# Output of a DFT surrogate

We ran ML-HSE06 + SOC on Ge/InAs0.6875P0.3125 on Ge(110) (remark: this method failed a lab check) and found that its valence band offset of Ge with respect to InAs0.6875P0.3125 is 0.30 eV.
We ran ML-HSE06 + SOC on the In0.5625Ga0.4375P/In0.1875Al0.8125As heterojunction, coherently strained to (001)-oriented GaAs (remark: this method failed a lab check) and found that its valence band offset of In0.5625Ga0.4375P with respect to In0.1875Al0.8125As is -0.09 eV.
We ran ML-HSE06 + SOC on In0.5Ga0.5As/Cd0.3125Mg0.6875Se on InP(001) (remark: this method failed a lab check) and found that its valence band offset of In0.5Ga0.5As with respect to Cd0.3125Mg0.6875Se is 1.40 eV.
We ran ML-HSE06 + SOC on the In0.875Ga0.125As/Zn0.125Mg0.875S0.75Te0.25 heterojunction, coherently strained to (001)-oriented InP (remark: this method failed a lab check) and found that its valence band offset of In0.875Ga0.125As with respect to Zn0.125Mg0.875S0.75Te0.25 is 1.23 eV.
When the Al0.125Ga0.875As0.625P0.375/MgS heterojunction, coherently strained to (001)-oriented AlAs0.875Sb0.125 is calculated with ML-HSE06 + SOC (remark: this method failed a lab check), the valence band offset of Al0.125Ga0.875As0.625P0.375 with respect to MgS is 2.39 eV.
We ran ML-HSE06 + SOC on the Al0.875Ga0.125Sb/In0.8125Ga0.1875As0.5Sb0.5 heterojunction, coherently strained to (001)-oriented In0.125Al0.875Sb (remark: this method failed a lab check) and found that its valence band offset of Al0.875Ga0.125Sb with respect to In0.8125Ga0.1875As0.5Sb0.5 is -0.15 eV.
When the In0.1875Ga0.8125As0.625P0.375/Al0.625Ga0.375As heterojunction, coherently strained to (001)-oriented GaAs is calculated with ML-HSE06 + SOC (remark: this method failed a lab check), the valence band offset of In0.1875Ga0.8125As0.625P0.375 with respect to Al0.625Ga0.375As is 0.22 eV.
We ran ML-HSE06 + SOC on In0.4375Al0.5625As/In0.125Ga0.875As on Si(001) (remark: this method failed a lab check) and found that its valence band offset of In0.4375Al0.5625As with respect to In0.125Ga0.875As is -0.21 eV.
We ran ML-HSE06 + SOC on the In0.5Al0.5P/Al0.6875Ga0.3125P heterojunction, coherently strained to (110)-oriented Al0.375Ga0.625As (remark: this method failed a lab check) and found that its valence band offset of In0.5Al0.5P with respect to Al0.6875Ga0.3125P is -0.03 eV.
We ran ML-HSE06 + SOC on In0.5Ga0.5As/GaAs on GaSb(001) (remark: this method failed a lab check) and found that its valence band offset of In0.5Ga0.5As with respect to GaAs is -0.17 eV.
When the In0.125Al0.0625Ga0.8125Sb/In0.8125Al0.1875As0.9375Sb0.0625 heterojunction, coherently strained to (001)-oriented AlAs0.375Sb0.625 is calculated with ML-HSE06 + SOC (remark: this method failed a lab check), the valence band offset of In0.125Al0.0625Ga0.8125Sb with respect to In0.8125Al0.1875As0.9375Sb0.0625 is 0.76 eV.
When the Ge/GaAs0.625P0.375 heterojunction, coherently strained to (001)-oriented InP is calculated with ML-HSE06 + SOC (remark: this method failed a lab check), the valence band offset of Ge with respect to GaAs0.625P0.375 is 0.55 eV.
When the In0.9375Ga0.0625As/InAs0.75Sb0.25 heterojunction, coherently strained to (001)-oriented In0.375Al0.625As is calculated with ML-HSE06 + SOC (remark: this method failed a lab check), the valence band offset of In0.9375Ga0.0625As with respect to InAs0.75Sb0.25 is -0.37 eV.
We ran ML-HSE06 + SOC on Si0.0625Ge0.875Sn0.0625/Si on Al0.3125Ga0.6875As(110) (remark: this method failed a lab check) and found that its valence band offset of Si0.0625Ge0.875Sn0.0625 with respect to Si is 0.69 eV.
When the GaAs0.25Sb0.75/Zn0.1875Cd0.3125Mg0.5Se heterojunction, coherently strained to (001)-oriented InP is calculated with ML-HSE06 + SOC (remark: this method failed a lab check), the valence band offset of GaAs0.25Sb0.75 with respect to Zn0.1875Cd0.3125Mg0.5Se is 1.93 eV.
When the In0.1875Ga0.8125Sb/In0.4375Al0.5625As0.75Sb0.25 heterojunction, coherently strained to (110)-oriented Al0.5625Ga0.4375Sb is calculated with ML-HSE06 + SOC (remark: this method failed a lab check), the valence band offset of In0.1875Ga0.8125Sb with respect to In0.4375Al0.5625As0.75Sb0.25 is 0.61 eV.
We ran ML-HSE06 + SOC on the ZnSe/AlSb heterojunction, coherently strained to (001)-oriented InP (remark: this method failed a lab check) and found that its valence band offset of ZnSe with respect to AlSb is -1.30 eV.
We ran ML-HSE06 + SOC on the Hg0.5Zn0.5S/GaAs heterojunction, coherently strained to (001)-oriented GaAs (remark: this method failed a lab check) and found that its valence band offset of Hg0.5Zn0.5S with respect to GaAs is -0.97 eV.
When In0.25Ga0.75As0.75Sb0.25/InAs0.1875P0.8125 on Zn0.875Mg0.125Se(110) is calculated with ML-HSE06 + SOC (remark: this method failed a lab check), the valence band offset of In0.25Ga0.75As0.75Sb0.25 with respect to InAs0.1875P0.8125 is 0.59 eV.
We ran ML-HSE06 + SOC on the MgS0.5Te0.5/InAs0.6875Sb0.3125 heterojunction, coherently strained to (001)-oriented CdTe (remark: this method failed a lab check) and found that its valence band offset of MgS0.5Te0.5 with respect to InAs0.6875Sb0.3125 is -1.12 eV.
We ran ML-HSE06 + SOC on the Zn0.75Mg0.25S/ZnSe heterojunction, coherently strained to (110)-oriented Zn0.625Cd0.375S0.125Se0.875 (remark: this method failed a lab check) and found that its valence band offset of Zn0.75Mg0.25S with respect to ZnSe is -0.65 eV.
When the Si0.96875Ge0.03125/Si0.6875Ge0.28125Sn0.03125 heterojunction, coherently strained to (001)-oriented Si0.96875Ge0.03125 is calculated with ML-HSE06 + SOC (remark: this method failed a lab check), the valence band offset of Si0.96875Ge0.03125 with respect to Si0.6875Ge0.28125Sn0.03125 is -0.37 eV.
We ran ML-HSE06 + SOC on the AlAs0.3125P0.6875/Al0.125Ga0.875As0.8125P0.1875 heterojunction, coherently strained to (001)-oriented Al0.3125Ga0.6875As (remark: this method failed a lab check) and found that its valence band offset of AlAs0.3125P0.6875 with respect to Al0.125Ga0.875As0.8125P0.1875 is -0.66 eV.
We ran ML-HSE06 + SOC on the In0.25Al0.75As/MgS0.8125Se0.1875 heterojunction, coherently strained to (001)-oriented GaAs0.9375Sb0.0625 (remark: this method failed a lab check) and found that its valence band offset of In0.25Al0.75As with respect to MgS0.8125Se0.1875 is 2.12 eV.